# Predictions of a model fitted to DFT for materials that may not exist

an ML model of a dielectric-dependent hybrid+SOC run on β-Al1.5Ga0.5O3/β-Ga2O3 heterostructure on β-Ga2O3(−201) (remark: this method failed a lab check) finished: conduction band offset Ec(β-Ga2O3) − Ec(β-Al1.5Ga0.5O3) = -1.22 eV
an ML model of a dielectric-dependent hybrid+SOC run on LaSc0.25In0.75O3/Ba0.5Sr0.5HfO3 heterostructure on BaHf0.75Sn0.25O3(001) (remark: this method failed a lab check) finished: conduction band offset Ec(Ba0.5Sr0.5HfO3) − Ec(LaSc0.25In0.75O3) = 0.13 eV
an ML model of a dielectric-dependent hybrid+SOC run on KTaO3/PbSnO3 heterostructure on PbZr0.5Sn0.5O3(001) (remark: this method failed a lab check) finished: conduction band offset Ec(PbSnO3) − Ec(KTaO3) = -0.12 eV
an ML model of a dielectric-dependent hybrid+SOC run on KNb0.25Sb0.75O3/AgTaO3 heterostructure on LaYO3(001) (remark: this method failed a lab check) finished: conduction band offset Ec(AgTaO3) − Ec(KNb0.25Sb0.75O3) = 1.45 eV
an ML model of a dielectric-dependent hybrid+SOC run on β-AlGaO3/β-Al0.5In0.25Ga1.25O3 heterostructure on β-AlIn0.5Ga0.5O3(−201) (remark: this method failed a lab check) finished: conduction band offset Ec(β-Al0.5In0.25Ga1.25O3) − Ec(β-AlGaO3) = -0.49 eV
an ML model of a dielectric-dependent hybrid+SOC run on β-Al0.5In0.25Ga1.25O3/β-Al0.75In0.25GaO3 heterostructure on β-In0.5Ga1.5O3(−201) (remark: this method failed a lab check) finished: conduction band offset Ec(β-Al0.75In0.25GaO3) − Ec(β-Al0.5In0.25Ga1.25O3) = 0.22 eV
an ML model of a dielectric-dependent hybrid+SOC run on Na0.5Ag0.5NbO3/K0.5Na0.5SbO3 on SrZr0.5Ti0.5O3(001) (remark: this method failed a lab check) finished: conduction band offset Ec(K0.5Na0.5SbO3) − Ec(Na0.5Ag0.5NbO3) = -1.48 eV
an ML model of a dielectric-dependent hybrid+SOC run on CaHfO3/La0.5Y0.5Al0.5Sc0.5O3 on SrTiO3(001) (remark: this method failed a lab check) finished: conduction band offset Ec(La0.5Y0.5Al0.5Sc0.5O3) − Ec(CaHfO3) = 0.27 eV
an ML model of a dielectric-dependent hybrid+SOC run on β-Al0.75Ga1.25O3/β-Al0.75In0.25GaO3 heterostructure on β-Al0.5In0.25Ga1.25O3(010) (remark: this method failed a lab check) finished: conduction band offset Ec(β-Al0.75In0.25GaO3) − Ec(β-Al0.75Ga1.25O3) = -0.24 eV
an ML model of a dielectric-dependent hybrid+SOC run on BiInO3/Ba0.5Sr0.5Zr0.25Hf0.75O3 heterostructure on KTaO3(001) (remark: this method failed a lab check) finished: conduction band offset Ec(Ba0.5Sr0.5Zr0.25Hf0.75O3) − Ec(BiInO3) = 1.12 eV
an ML model of a dielectric-dependent hybrid+SOC run on BaTi0.5Ge0.5O3/La0.5Bi0.5Ga0.25Sc0.75O3 heterostructure on KTa0.5Sb0.5O3(001) (remark: this method failed a lab check) finished: conduction band offset Ec(La0.5Bi0.5Ga0.25Sc0.75O3) − Ec(BaTi0.5Ge0.5O3) = 0.38 eV
an ML model of a dielectric-dependent hybrid+SOC run on β-In0.25Ga1.75O3/β-In0.5Ga1.5O3 heterostructure on β-Al0.5Ga1.5O3(010) (remark: this method failed a lab check) finished: conduction band offset Ec(β-In0.5Ga1.5O3) − Ec(β-In0.25Ga1.75O3) = -0.29 eV